Surrogate-model predictions

ML-predicted HSE06 predicts that a Ta atom occupying a Si site paired with an extra, interstitial Cr atom in diamond cubic Si (space group Fd-3m) has an energy lowering upon pairing, Ta_Si(+1) + Cr_i(+1) → Ta_Si–Cr_i(+2) of -0.05 eV.

ML-predicted HSE06 predicts that substitutional Fe on the Al sublattice next to Ti at an Al site in wurtzite AlN (remark: shallow levels aren't counted) has a ε(+1/0) measured down from the conduction band edge of 3 eV.

estimated HSE06 predicts that the 1NN complex of the W-on-Ti substitution with the La-on-Ti substitution in rutile TiO2 has a reaction energy gain for La_Ti(-1) + W_Ti(-1) → La_Ti–W_Ti(-2) of 0.05 eV.

ML-predicted HSE06 gives B on Si's site next to interstitial Ge in zinc-blende SiGe (space group F-43m) (an ordered alloy) a neutral complex dissociation energy of 1.34 eV.

ML-HSE06 predicts that substitutional Sb on the Ge sublattice beside a P_Ge substitution in rutile GeO2 (space group P42/mnm) has a binding energy of the complex formed via P_Ge(+1) + Sb_Ge(+1) → P_Ge–Sb_Ge(+2) of -0.25 eV.

ML-predicted HSE06 gives a Cr atom at an interstitial site beside Re replacing a B atom in cubic BN (remark: shallow levels aren't counted) a (+3/+2) level measured from the valence band maximum of 1.3 eV.

surrogate HSE06 predicts that the first-neighbour pair formed by interstitial Hf and the Na_i defect in monoclinic HfO2 has a reaction energy gain for Hf_i(+4) + Na_i(+1) → Hf_i–Na_i(+5) of -0.6 eV.

ML-estimated HSE06 gives Cd substituting for Al directly beside the In_Al substitutional defect in α-Al2O3 (remark: shallow levels aren't counted) a transition level above valence band (0/-1) of 1.1 eV.

estimated HSE06 gives the Sb_Hf substitutional defect with a single La atom replacing Hf as its nearest neighbour in hafnon, HfSiO4 a binding energy for E_F pinned at the valence band's top of -0.18 eV.

estimated HSE06 predicts that Ag on Ge's site next to interstitial Be in Ge-I (remark: shallow levels aren't counted) has a 0/-1 level below the conduction band minimum of 0.27 eV.

estimated HSE06 predicts that the first-neighbour pair formed by Na substituting for Ga and substitutional B on the Ga site in InGaZnO4 (space group P2/m) (an ordered alloy) has a binding energy with the Fermi level at mid-gap of 0.4 eV.

ML-predicted HSE06 predicts that a nearest-neighbor pair of Bi in place of one Si atom and B in place of one C atom in 4H-SiC has a binding energy for all-neutral constituents of 3.13 eV.

surrogate HSE06 gives Lu replacing an In atom next to a vacancy on the In site in zinc-blende InP (remark: shallow levels aren't counted) a -1/-2 level, VBM-referenced of 0.7 eV.

ML-HSE06 gives substitutional Ti on the W site as a nearest neighbour of a single Nb atom replacing W in 2H-WS2 a binding energy in the neutral charge state of -0.07 eV.

ML-HSE06 gives Ga on the O sublattice as a nearest neighbour of Se on the O sublattice in zircon-type ZrSiO4 a binding energy for E_F pinned at mid-gap of 1.15 eV.

ML-predicted r2SCAN gives the P_Mg-V_Mg pair in charge state +1 in MgO (rock-salt) a migration energy of 3.25 eV.